Surrogate-model predictions

* wurtzite ZnO, nearest-neighbour configuration of a single Ni interstitial and an interstitial Cu atom: ML-estimated HSE06 binding energy (attraction positive) for Cu_i(+1) + Ni_i(+1) → Cu_i–Ni_i(+2) -0.29 eV
* bulk hexagonal BN, Sc_B-N_i pair: estimated HSE06 binding energy of the complex formed via Sc_B(0) + N_i(+1) → Sc_B–N_i(+1) 1.17 eV
* α-Al2O3, substitutional Cl on the O site and the As_O substitutional defect on neighbouring sites: surrogate HSE06 neutral binding energy 5.28 eV
* gallium antimonide, complex formed by vanadium in an interstitial position and H in an interstitial position: ML-predicted HSE06 E_bind for EF = Ev + Eg/2 (positive = bound) 0.83 eV